{"compound": "monoclinic ScCsGeS3", "space_group": "P21/m, no. 11", "method": "ML-r2SCAN+SOC", "k-linear conduction-band spin-splitting coefficient [eV Å]": 0.000}
{"compound": "Ba4Zn3Ge", "space_group": "R-3m", "method": "ML-DFT-r2SCAN", "solar absorptance αs (opaque) [%]": 41}
{"compound": "Ta3InCuAg2F17", "space_group": "Pmmm", "method": "ML-DFT-r2SCAN", "Curie–Weiss temperature [K]": -3}
{"compound": "trigonal RuFeSrO6", "space_group": "P312, no. 149", "method": "ML-DFT-r2SCAN", "fractional change in magnetic moment per fractional change in volume": 0.2}
{"compound": "FrInP2S7", "space_group": "C2", "method": "ML-r2SCAN+SOC", "linear-in-k valence-band spin-splitting parameter [eV Å]": 0.076}
{"compound": "monoclinic HeCa3BAs3O6", "space_group": "P2, no. 3", "method": "ML-DFT-r2SCAN", "average LO phonon energy [meV]": 45}
{"compound": "rhombohedral ZrMgY2O6", "space_group": "R3, no. 146", "method": "ML-DFT-r2SCAN", "Poisson's coefficient ν": 0.29}
{"compound": "orthorhombic AgMg5Ho", "space_group": "Cmcm, no. 63", "method": "ML-DFT-r2SCAN", "elastic modulus c44 [GPa]": 31}
{"compound": "triclinic TbRbAs2S6", "space_group": "P-1, no. 2", "system": "at a temperature of 300 K", "method": "ML-DFT-r2SCAN", "polycrystalline lattice thermal conductivity (100 nm grain size) [W/(m K)]": 0.6}
{"compound": "tetragonal Pt3Ni4W", "space_group": "I4/mmm, no. 139", "method": "ML-DFT-r2SCAN", "resistivity–mean free path product along the best axis [×10⁻¹⁶ Ω m²]": 11}
{"compound": "Ni8Ba", "space_group": "I4/mmm", "method": "ML-DFT-r2SCAN", "reflectivity for light of wavelength 633 nm [%]": 64}
{"compound": "orthorhombic SnSr2", "space_group": "Pnma, no. 62", "system": "at a temperature of 300 K", "method": "ML-DFT-r2SCAN", "percentage contribution of tunneling to thermal conductivity": 11}